Rough figures, taken from calculations and perturbed at random.

Entry for migration of the In interstitial in rhombohedral LaAlO3 (R-3c, no. 167, rhombohedral, singly positive) (remark: r2SCAN's barrier changed by -0.31 eV from the smaller supercell to the larger, so it may not be converged in the cell's size): approximate HSE06 migration barrier (within the (0 0 1) plane) = 1.37 eV.
The short answer is that the approximate r2SCAN migration barrier (in all three dimensions) for migration of the vanadium interstitial in cubic Si (Fd-3m, no. 227, diamond-cubic, doubly positive, unpaired electrons: 3) is 1.24 eV.
Going by approximate HSE06, the migration barrier (in all three dimensions) for migration of the Ag interstitial in cubic Y3Al5O12 (Ia-3d, no. 230, garnet, singly positive) should be 0.39 eV.
The migration barrier (along [1 0 0]) that approximate HSE06 assigns to migration of the Pd interstitial in monoclinic HfZrO4 (Pc, no. 7, ordered ferroelectric, net charge 0) is about 1.2 eV.
The approximate r2SCAN result for the migration barrier (in all three dimensions) of migration of the Br interstitial in hexagonal ZnO (P6_3mc, no. 186, wurtzite, singly negative) is about 0.89 eV.
Density functional theory with approximate r2SCAN puts the migration barrier (along [0 0 1]) for vacancy-mediated S diffusion on the O sublattice in tetragonal SnO2 (P4_2/mnm, no. 136, rutile, doubly positive) at about 2.2 eV.
This section concerns migration of the Pd interstitial in cubic SiC (F-43m, no. 216, 3C, singly positive, unpaired electrons: 1), whose migration barrier (in all three dimensions) in approximate r2SCAN is 1.2 eV.
Density functional theory with approximate HSE06 puts the migration barrier (along [0 1 0]) for In migration by the interstitial mechanism in Al2O3 (C2/m, θ-phase, charge +1) at 0.8 eV.
Density functional theory with approximate r2SCAN puts the migration barrier (in all three dimensions) for migration of the Sb interstitial in tetragonal GeO2 (P4_2/mnm, no. 136, rutile, triply positive) at about 2.44 eV.
Within the approximate r2SCAN approximation, the migration barrier (along [1 -1 1]) for Cl migration by the interstitial mechanism in Y3Al5O12 (Ia-3d, garnet, charge -1) (remark: In r2SCAN a form with the displaced host atom further from the guest, or the host further rearranged, lies up to 0.7 eV below the lowest compact form) takes the value 1.28 eV.
What does approximate r2SCAN give for the migration barrier (within the (0 0 1) plane) of migration of the La interstitial in hexagonal SiC (P6_3mc, no. 186, 4H, triply positive)? 2.66 eV.
The approximate r2SCAN number for the migration barrier (in all three dimensions) of migration of the Ca interstitial in cubic InP (F-43m, no. 216, zinc-blende, doubly positive) is 1.4 eV.
Q: What is the approximate r2SCAN migration barrier (in all three dimensions) for migration of the Na interstitial in cubic ZnTe (F-43m, no. 216, zinc-blende, singly positive)? A: about 0.9 eV.
